Estimated by a model fitted to DFT

film of NbN(10-11) (P-6m2) on BaPdS2(110) (Cmcm) by estimated r2SCAN+rVV10 (remark: this method failed a lab check: work of separation) => separation work 2.35 J/m²